Machine-learning estimates, not calculations

crystal	functional	remark	interfacial work of separation [J/m²]
hexagonal Zr(101̄0)/orthorhombic CoGe₂(201) stack	ML-estimated r2SCAN+rVV10	-	3.76
trigonal HfTe₂(0001)/cubic Fe(110) stack	ML-estimated r2SCAN+rVV10	-	1.22
hexagonal WC(101̄0)/rhombohedral Ba₃V₂O₈(011̄5) stack	ML-estimated r2SCAN+rVV10	this method failed a lab check: work of separation	0.95
cubic MgAg(110)/cubic OsSi(110) stack	ML-estimated r2SCAN+rVV10	this method failed a lab check: work of separation	2.86
cubic Mo₃Ge(110)/hexagonal Hf(0001) stack	ML-estimated r2SCAN+rVV10	-	4.52
hexagonal WB₂(0001)/cubic AlP(111)B stack	ML-estimated r2SCAN+rVV10	this method failed a lab check: work of separation	3.65
cubic TiIr₃(100)/trigonal La₂O₂S(011̄1) stack	ML-estimated r2SCAN+rVV10	this method failed a lab check: work of separation	1.86
P6/mmm BaAg5(11-21) on Fm-3m ZrB12(100)	ML-estimated r2SCAN+rVV10	-	2.09
tetragonal NiF₂(100)/tetragonal SrHCl(001) stack	ML-estimated r2SCAN+rVV10	-	0.33
I4/mmm MoSi2(001) on P213 RuGe(100)	ML-estimated r2SCAN+rVV10	this method failed a lab check: work of separation	3.73
orthorhombic NiSb₂(010)/orthorhombic Ru₅Si₃(010) stack	ML-estimated r2SCAN+rVV10	-	3.04
P21/c NdPO4(010) on R-3 TiNb3O6(10-11)	ML-estimated r2SCAN+rVV10	-	1.25
cubic Rh(100)/trigonal Te(101̄0) stack	ML-estimated r2SCAN+rVV10	this method failed a lab check: work of separation	2.79
Cmc21 ZrGeTe4(010) on P63/mmc K3Bi(0001)	ML-estimated r2SCAN+rVV10	-	0.53
cubic RuAl(100)/tetragonal CdSnAs₂(110) stack	ML-estimated r2SCAN+rVV10	this method failed a lab check: work of separation	3.64
cubic KCl(100)/cubic SrO(100) stack	ML-estimated r2SCAN+rVV10	-	0.32
hexagonal Be(0001)/rhombohedral Ba₃As₂O₈(0001) stack	ML-estimated r2SCAN+rVV10	this method failed a lab check: work of separation	0.39
tetragonal NbAs(103)/rhombohedral Ti₅Al₂C₃(0001) stack	ML-estimated r2SCAN+rVV10	-	3.72
rhombohedral Sb(0001)/tetragonal Ti₅Te₄(110) stack	ML-estimated r2SCAN+rVV10	-	0.46
orthorhombic Pt₃Ge₂(100)/tetragonal CaWO₄(112) stack	ML-estimated r2SCAN+rVV10	this method failed a lab check: work of separation	0.79
cubic LuIr₂(100)/orthorhombic ZnSiN₂(010) stack	ML-estimated r2SCAN+rVV10	this method failed a lab check: work of separation	2.88
monoclinic Nb₂O₅(100)/rhombohedral BiAlO₃(112̄0) stack	ML-estimated r2SCAN+rVV10	-	1.16
tetragonal La₂BiO₂(103)/rhombohedral CaGa₂As₂(112̄0) stack	ML-estimated r2SCAN+rVV10	this method failed a lab check: work of separation	0.99
orthorhombic CaBr₂(100)/tetragonal Ba₂ZnN₂(101) stack	ML-estimated r2SCAN+rVV10	-	0.32
Cu3Au(111) on MoB2(10−14) (rhombohedral MoB2 structure)	ML-estimated r2SCAN+rVV10	this method has passed no lab check, and failed one on pairs that react	2.89
TiSi₂(001) (Cmcm)/cubic TiRu(100) stack	ML-estimated r2SCAN+rVV10	-	4.54
cubic Pt(111)/tetragonal NbPd₃(001) stack	ML-estimated r2SCAN+rVV10	-	5.35
W(100) (Im3̄m)/rhombohedral Bi₂Te₃(0001) stack	ML-estimated r2SCAN+rVV10	this method failed a lab check: work of separation	2.16
rhombohedral Ti₈C₅(0001)/cubic Cu₃Au(111) stack	ML-estimated r2SCAN+rVV10	-	4.11
orthorhombic PtGe₂(110)/cubic Au(100) stack	ML-estimated r2SCAN+rVV10	-	2.04
Al₃Sc(111)/CuAl2-structured Ni₂B(101) interface	ML-estimated r2SCAN+rVV10	this method has passed no lab check, and failed one on pairs that react	3.78
I4/m Ta4N5(100) on Pnma Ru2Si(100)	ML-estimated r2SCAN+rVV10	-	3.83